Neural-network predictions for possibly hypothetical materials (not first-principles results):

- CsMnP (P-62m, no. 189): ML-r2SCAN meta-GGA net magnetization 0.001 μB per atom